Machine-learning estimates for materials that may not exist (not first-principles results):

We ran ML-r²SCAN+rVV10 on bilayer CrTeSe4 (remark: this method failed a lab check) and found that its work of separation W_sep is 0.33 J/m^2. When the GaN (10-10)–Hf2Pd interface is calculated with ML-DFT (r2SCAN), the interface energy per unit area is -0.5 J/m^2. When Ni2MoO5 [I41/amd] is calculated with ML-hybrid DFT (HSE06), the ΔH_f is -1.5 eV/atom. We ran ML-r²SCAN+rVV10 on Cd1 Na2 Se4 Sn1 [Pmn21] and found that its compression modulus is 28 GPa. When Ir1 Zn3 (0001) [P63/mmc] is calculated with ML-DFT (r2SCAN), the E_surf is 1.1 J/m^2. When 2L-SnGa2Te4 is calculated with ML-r²SCAN+rVV10 (remark: this method failed a lab check), the work of separation W_sep is 0.27 J/m^2. We ran ML-DFT (r2SCAN) on SnClBr [P3m1] and found that its predicted VBM–CBM gap is 2.7 eV. We ran ML-DD-RSH-CAM on Ge-site Sb (Sb(Ge)) in Ge7 Si9 [Pm] (remark: further charges may be stable) and found that its acceptor ionization energy (0/1-) is 1.2 eV. We ran ML-r²SCAN+rVV10 with HSE06 band edges on cubic Pd3Sn (100)/orthorhombic Te2SO7 (010) (remark: this method failed a lab check) and found that its n-SBH is 0.5 eV. When Co4 Ru1 Zn5 (001) [P4/mmm] is calculated with ML-DFT (r2SCAN), the *NH3 adsorption energy ΔE from r2SCAN is -0.6 eV. We ran ML-DFT (r2SCAN) on sodium trithiophosphate [Cmc21] and found that its ε(0) is 7. We ran ML-DFT (r2SCAN) on Ca1 O6 Pt1 Te1 [P-31c] and found that its ion-clamped dielectric constant is 4.2. When crystalline Ti3AlN4 on amorphous HfO2 with 4.5 O/nm² between them is calculated with ML-DFT (r2SCAN) (remark: a learned potential made the glass), the work of separation W_sep without relaxation is 5.2 J/m^2. We ran an ML model of a dielectric-dependent hybrid+SOC on KTaO3/NaTa0.25Sb0.75O3 on PbHfO3(001) (remark: this method failed a lab check) and found that its CBM of NaTa0.25Sb0.75O3 relative to KTaO3 is -0.8 eV. When the (120) surface of Sb3Te2 [Pmn21] is calculated with ML-r²SCAN+rVV10, the WF is 4.5 eV. We ran ML-DFT (r2SCAN) on C15 YPt2 and found that its shear modulus is 78 GPa.